Surrogate-model predictions

* HfO2 [Pca21], Li on Hf's site next to interstitial O: ML-hybrid DFT (HSE06) (remark: shallow levels aren't counted) ε(1−/3−) − E_v 2.03 eV